Surrogate-model predictions for real and hypothetical materials (not simulated directly):

Calculations on CaLaGa2 (Amm2) with ML-r2SCAN meta-GGA (remark: probably metallic, and in good metals electrons carry most of the heat) yield a κph,min of 0.552 W/m·K. With ML-r2SCAN meta-GGA, we obtain for Sc2TiB4O (P-6) (remark: probably metallic, and in good metals electrons carry most of the heat) a κph,min of 2.85 W/m·K. With ML-r2SCAN meta-GGA, we obtain for In2Zr2Rh3 (P4212) (remark: probably metallic, and in good metals electrons carry most of the heat) a κph,min of 0.782 W/m·K. With ML-r2SCAN meta-GGA, we obtain for Y3MgAg4 (P4/mmm) (remark: probably metallic, and in good metals electrons carry most of the heat) a κph,min of 0.534 W/m·K. With ML-r2SCAN meta-GGA, we obtain for K3CuAgAs3P6S19 (I222) a κph,min of 0.439 W/m·K. With ML-r2SCAN meta-GGA, we obtain for HfTiMoRh (P4/mbm) (remark: probably metallic, and in good metals electrons carry most of the heat) a κph,min of 0.87 W/m·K. Calculations on Mg3Ag3Rh5 (R3m) with ML-r2SCAN meta-GGA (remark: probably metallic, and in good metals electrons carry most of the heat) yield a κph,min of 0.85 W/m·K. Calculations on Ni2MoZn (P4/mmm) with ML-r2SCAN meta-GGA (remark: probably metallic, and in good metals electrons carry most of the heat) yield a κph,min of 1.29 W/m·K.